Estimates from a network trained on simulations (not simulated directly):

Zr3Ti4Ni2 in Fmmm, No. 69 was studied in ML-r2SCAN meta-GGA, where its room-temperature resistivity equals 127 μΩ·cm.
Within ML-r2SCAN meta-GGA, Be15Al2Cu25Ag5B3 in P-6m2 is found to have a room-temperature resistivity of 10.9 μΩ·cm.
Zr5Sb3Ga in P63/mcm, No. 193 was studied in ML-r2SCAN meta-GGA, where its room-temperature resistivity equals 49 μΩ·cm.
Within ML-r2SCAN meta-GGA, Mn3IrBe in P3212, No. 153 is found to have a room-temperature resistivity of 68 μΩ·cm.